# ML estimates for materials that may not exist

compound	symmetry	functional	predicted E_gap [eV]
BaMg2Rh	No. 63	ML-r²SCAN	0.00